These calculated values have been blurred a little, so none is exact.

If approximate DFT (r2SCAN) is used for the Si0.5Ge0.5/Si(111) heterojunction with C on an interfacial Ge or Si site (2D concentration of 1.95×10¹⁴ atoms per cm²) (remark: the alloy is an ordered stand-in), the resulting change in the band discontinuities (Si0.5Ge0.5 minus silicon) is -0.1 eV.
Going by approximate hybrid DFT (HSE06), the shift in band alignment of Al0.25Ga0.75As with respect to GaAs for Cl_i at the Al0.25Ga0.75As/GaAs(001) heterointerface (2D concentration of 1.56×10¹⁴ atoms per cm²) should be about 0.03 eV.
Within approximate DFT (r2SCAN), the change in the band discontinuities (GaP minus silicon) for substitutional N on the Si site at the GaP/Si(001) interface (2D concentration of 1.69×10¹⁴ atoms per cm²) (remark: another sort of site lies lower) comes to about -0.03 eV.
The predicted shift in band alignment of In0.5Al0.5As with respect to In0.5Ga0.5As for phosphorus occupying the arsenic site at the boundary between the In0.5Al0.5As layer and the underlying In0.5Ga0.5As(001) (2D concentration of 0.72×10¹⁴ atoms per cm²), using approximate DFT (r2SCAN), is 0.00 eV.
The table lists the approximate DFT (r2SCAN) change in the band discontinuities (Si0.5Ge0.5 minus silicon) for the Si0.5Ge0.5/Si(110) heterojunction with Pb on an interfacial Ge or Si site (2D concentration of 0.6×10¹⁴ atoms per cm²) (remark: the alloy is an ordered stand-in) as about 0.0 eV.
